Compound & Functional & Remark & Density ρ [g/cm^3] \\
\hline
amorphous Fe57Ta19P15Si9 & ML-r2SCAN & a learned potential made the glass & 9.46 \\
non-crystalline Hf–Sb–Se–S (60 at.% Hf, 8 at.% Sb, 15 at.% Se and 17 at.% S) & ML-r²SCAN+rVV10 & a learned potential made the glass & 11.22 \\
non-crystalline SnInZrGaO$_x$ (Sn:In:Zr:Ga = 61:23:11:5) & ML-r²SCAN+rVV10 & a learned potential made the glass & 6.47 \\
a-Ni–Pt–Fe–P (47 at.% Ni, 30 at.% Pt, 15 at.% Fe and 8 at.% P) & ML-r2SCAN & a learned potential made the glass & 12.63 \\
non-crystalline Bi–Se (8 at.% Bi and 92 at.% Se) & ML-r²SCAN+rVV10 & a learned potential made the glass & 4.52 \\
amorphous Ge36Sb28S36 & ML-r²SCAN+rVV10 & a learned potential made the glass & 4.52 \\
amorphous As20Sb19Si20S41 & ML-r²SCAN+rVV10 & a learned potential made the glass & 3.36 \\
a-Al–Zr–Mo–Si (69 at.% Al, 21 at.% Zr, 5 at.% Mo and 5 at.% Si) & ML-r2SCAN & a learned potential made the glass & 4.39 \\
a-Zr–Y–Al (51 at.% Zr, 30 at.% Y and 19 at.% Al) & ML-r2SCAN & a learned potential made the glass & 5.26 \\
amorphous Ti52Hf38La10 oxide & ML-r²SCAN+rVV10 & a learned potential made the glass & 6.39 \\
amorphous Ge39Ga12Se49 & ML-r²SCAN+rVV10 & a learned potential made the glass & 4.84 \\
non-crystalline SiAlZrO$_x$ (Si:Al:Zr = 39:36:25) & ML-r²SCAN+rVV10 & a learned potential made the glass & 3.35 \\
amorphous La71Zr19Si10 oxide & ML-r²SCAN+rVV10 & a learned potential made the glass & 5.85 \\
non-crystalline WTaHfO$_x$ (W:Ta:Hf = 57:36:7) & ML-r²SCAN+rVV10 & a learned potential made the glass & 6.12 \\
amorphous Si59Al38Zn3 oxide & ML-r²SCAN+rVV10 & a learned potential made the glass & 2.52 \\
amorphous Ni53Y36Al11 oxide & ML-r²SCAN+rVV10 & a learned potential made the glass & 5.18 \\
non-crystalline Ge–As–Se–S (13 at.% Ge, 15 at.% As, 34 at.% Se and 38 at.% S) & ML-r²SCAN+rVV10 & a learned potential made the glass & 3.44 \\
amorphous Sb4Se87Te9 & ML-r²SCAN+rVV10 & a learned potential made the glass & 4.48 \\
non-crystalline Ge–Si–Se (3 at.% Ge, 51 at.% Si and 46 at.% Se) & ML-r²SCAN+rVV10 & a learned potential made the glass & 3.28 \\
amorphous Te60Ge24C16 oxide & ML-r²SCAN+rVV10 & a learned potential made the glass & 5.00 \\
amorphous Hf47Al45Lu8 oxide & ML-r²SCAN+rVV10 & a learned potential made the glass & 7.13 \\
amorphous Ge44Sb13Te43 & ML-r²SCAN+rVV10 & a learned potential made the glass & 5.59 \\
amorphous S54La31Hf15 oxynitride with 58% N & ML-r²SCAN+rVV10 & a learned potential made the glass & 5.43 \\
non-crystalline AlSiBaBO$_x$ (Al:Si:Ba:B = 44:27:22:7) & ML-r²SCAN+rVV10 & a learned potential made the glass & 3.38 \\
non-crystalline Al–Ge–B (12 at.% Al, 81 at.% Ge and 7 at.% B) & ML-r2SCAN & a learned potential made the glass & 5.03 \\
non-crystalline Ni–Si–P (49 at.% Ni, 24 at.% Si and 27 at.% P) & ML-r2SCAN & a learned potential made the glass & 5.69 \\
non-crystalline Cr–B–N–Te (5 at.% Cr, 8 at.% B, 27 at.% N and 60 at.% Te) & ML-r2SCAN & a learned potential made the glass & 5.14 \\
non-crystalline ZnGeWO$_x$ (Zn:Ge:W = 56:23:21) & ML-r²SCAN+rVV10 & a learned potential made the glass & 5.60 \\
non-crystalline HfLaZrO$_x$ (Hf:La:Zr = 48:44:8) & ML-r²SCAN+rVV10 & a learned potential made the glass & 7.61 \\
amorphous Si74Y21Al5 oxynitride with 50% N & ML-r²SCAN+rVV10 & a learned potential made the glass & 3.41 \\
amorphous Ni56Nb31Mo13 & ML-r2SCAN & a learned potential made the glass & 9.08 \\
a-Zr–Ni–Co–B (39 at.% Zr, 19 at.% Ni, 12 at.% Co and 30 at.% B) & ML-r2SCAN & a learned potential made the glass & 6.94 \\